Estimates for ideal, clean interfaces

hexagonal Mg (0001) covered by hexagonal close-packed Lu (10-11) was studied in estimated r2SCAN+rVV10, where its work of separation W<sub>sep</sub> equals 1.85 J/m^2. bcc Cr (110) covered by cubic LaZn (110) was studied in estimated r2SCAN+rVV10, where its work of separation W<sub>sep</sub> equals 2.74 J/m^2. Within estimated r2SCAN+rVV10, hexagonal V<sub>2</sub>AlC (0001) covered by WC-type ZrTe (10-11) is found to have a work of separation W<sub>sep</sub> of 3.44 J/m^2. Within estimated r2SCAN+rVV10, tetragonal Nb<sub>4</sub>O<sub>5</sub> (100) covered by tetragonal MnIr (112) is found to have a work of separation W<sub>sep</sub> of 3.63 J/m^2. rhombohedral CdCN<sub>2</sub> (01-12) covered by MgCu2-type NdPt<sub>2</sub> (100) was studied in estimated r2SCAN+rVV10 (remark: this method failed a lab check: work of separation), where its work of separation W<sub>sep</sub> equals 1.52 J/m^2. orthorhombic YGe (001) covered by hexagonal ZrNi<sub>3</sub> (10-10) was studied in estimated r2SCAN+rVV10, where its work of separation W<sub>sep</sub> equals 3.1 J/m^2. rhombohedral Pt<sub>2</sub>Te<sub>3</sub> (0001) covered by tetragonal WSi<sub>2</sub> (110) was studied in estimated r2SCAN+rVV10, where its work of separation W<sub>sep</sub> equals 1.2 J/m^2. Within estimated r2SCAN+rVV10, bct In (101) covered by γ-Ni (100) is found to have a work of separation W<sub>sep</sub> of 3 J/m^2.